Estimated by a model fitted to DFT

[ML-hybrid DFT (HSE06)] monoclinic zirconium oxide (space group P2_1/c, No. 14), Zr-site Ba next to the Cl interstitial: E_bind (positive means attraction) for Ba(Zr)^× + Cl(i)^• -> (Ba(Zr)-Cl(i))^• = 1.02 eV
[ML-hybrid DFT (HSE06)] wurtzite GaN (space group P63mc), Mg on Ga's site next to Y on Ga's site: E_bind (positive means attraction) for Mg(Ga)^× + Y(Ga)^× -> (Mg(Ga)-Y(Ga))^× = 0.08 eV
[surrogate hybrid DFT (HSE06)] wurtzite aluminum nitride, Al-site Fe next to Al-site Mg: E_bind (positive means attraction) for Fe(Al)^× + Mg(Al)^× -> (Fe(Al)-Mg(Al))^× = 0.5 eV
[ML-estimated hybrid DFT (HSE06)] alpha-quartz silicon dioxide (space group P3_221, No. 154), Si-site Mg next to Si-site Na: E_bind (positive means attraction) for neutral defects = 4.11 eV
[estimated hybrid DFT (HSE06)] 3C-silicon carbide, Fe interstitial next to the Na interstitial: E_bind (positive means attraction) for neutral defects = 0.27 eV
[ML-estimated hybrid DFT (HSE06)] zinc-blende InP (space group F-43m), Ti on In's site next to interstitial Cu: E_bind (positive means attraction) for Ti(In)^• + Cu(i)^• -> (Ti(In)-Cu(i))^•• = -0.23 eV
[ML-estimated hybrid DFT (HSE06)] HfZrO4 (space group Pc), Fe on Hf's site next to Ga on Hf's site, an ordered alloy: E_bind (positive means attraction) for neutral defects = 0.47 eV
[ML-estimated hybrid DFT (HSE06)] wurtzite beryllia, Be-site Cu next to the N interstitial: E_bind (positive means attraction) for neutral defects = 1.03 eV
[ML-hybrid DFT (HSE06)] cuprite (dicopper oxide), Cu-site Sr next to the Cl interstitial: E_bind (positive means attraction) for Sr(Cu)^• + Cl(i)^× -> (Sr(Cu)-Cl(i))^• = 0.46 eV
[ML-predicted hybrid DFT (HSE06)] zinc-blende AlAs (space group F-43m), C on Al's site next to interstitial Mn: E_bind (positive means attraction) for EF at the CBM = 1.35 eV
[ML-estimated hybrid DFT (HSE06)] rutile germanium oxide, O-site Cl next to the Cr interstitial: E_bind (positive means attraction) for neutral defects = 0.26 eV
[estimated hybrid DFT (HSE06)] 2H-molybdenum(IV) sulfide, Mo-site Re next to Mo-site Ti: E_bind (positive means attraction) for neutral defects = 1.28 eV
[ML-estimated hybrid DFT (HSE06)] ferroelectric orthorhombic hafnium dioxide, Hf-site Sc next to the vanadium interstitial: E_bind (positive means attraction) for Sc(Hf)′ + vanadium(i)^× -> (Sc(Hf)-vanadium(i))′ = 0.26 eV
[surrogate hybrid DFT (HSE06)] beta-gallia, Ga vacancy next to a Ga vacancy: E_bind (positive means attraction) for V(Ga)^• + V(Ga)^• -> (V(Ga)-V(Ga))^•• = 0.78 eV
[ML-hybrid DFT (HSE06)] wurtzite zinc(II) oxide, Zn-site Mg next to Zn-site Mo: E_bind (positive means attraction) for Mg(Zn)^× + Mo(Zn)^•• -> (Mg(Zn)-Mo(Zn))^•• = -0.01 eV
[ML-predicted hybrid DFT (HSE06)] zinc-blende Si0.5Ge0.5, Ge-site Mg next to a Si vacancy, an ordered alloy: E_bind (positive means attraction) for EF at midgap = 1.2 eV